amorphous Al49Cu29H15C7 at 2.928 g/cm³
functional: ML-r2SCAN+rVV10
remark: a learned potential made the glass
modulus of elasticity: 193 GPa

amorphous W43B49Zr8
functional: ML-DFT-r2SCAN
remark: a learned potential made the glass; the modulus is about 15% above a fully relaxed glass's
modulus of elasticity: 289 GPa

non-crystalline hafnium tantalum aluminum oxide (Hf0.52Ta0.3Al0.18O2.06)
functional: ML-r2SCAN+rVV10
remark: a learned potential made the glass
modulus of elasticity: 132 GPa

non-crystalline N-P-Hf-Co (6 at.% P, 5 at.% Hf and 4 at.% Co, balance N)
functional: ML-DFT-r2SCAN
remark: a learned potential made the glass; the modulus is about 15% above a fully relaxed glass's
modulus of elasticity: 48.8 GPa

non-crystalline Si21.1Al18.7O39.7N20.4
functional: ML-r2SCAN+rVV10
remark: a learned potential made the glass
modulus of elasticity: 157 GPa

non-crystalline aluminum lead hafnium tellurium oxide (Al0.44Pb0.27Hf0.23Te0.06O1.51)
functional: ML-r2SCAN+rVV10
remark: a learned potential made the glass
modulus of elasticity: 78 GPa

non-crystalline Ti32.2Si6.1O31.4N30.2
functional: ML-r2SCAN+rVV10
remark: a learned potential made the glass
modulus of elasticity: 157 GPa

non-crystalline Se-As-Ga (38 at.% As and 23 at.% Ga, balance Se)
functional: ML-r2SCAN+rVV10
remark: a learned potential made the glass
modulus of elasticity: 31.1 GPa

non-crystalline (Sn0.85Ge0.15)O2
functional: ML-r2SCAN+rVV10
remark: a learned potential made the glass
modulus of elasticity: 118 GPa

non-crystalline titanium tantalum niobium oxide (Ti0.71Ta0.22Nb0.07O2.145)
functional: ML-r2SCAN+rVV10
remark: a learned potential made the glass
modulus of elasticity: 110 GPa

non-crystalline Ge-Sb-Se (32 at.% Sb and 26 at.% Se, balance Ge)
functional: ML-r2SCAN+rVV10
remark: a learned potential made the glass
modulus of elasticity: 38.8 GPa

non-crystalline Si-Fe (36 at.% Fe, balance Si)
functional: ML-DFT-r2SCAN
remark: a learned potential made the glass; the modulus is about 15% above a fully relaxed glass's
modulus of elasticity: 160 GPa

amorphous Si83Y17 oxide
functional: ML-r2SCAN+rVV10
remark: a learned potential made the glass
modulus of elasticity: 70 GPa

54ZrO2·14.9Bi2O3·16.1WO3·14.9TeO2 glass
functional: ML-r2SCAN+rVV10
remark: a learned potential made the glass
modulus of elasticity: 71 GPa

non-crystalline Sb4Te3Se3
functional: ML-r2SCAN+rVV10
remark: a learned potential made the glass
modulus of elasticity: 20.0 GPa

non-crystalline Al25.5Si14.4O46.3N13.8
functional: ML-r2SCAN+rVV10
remark: a learned potential made the glass
modulus of elasticity: 153 GPa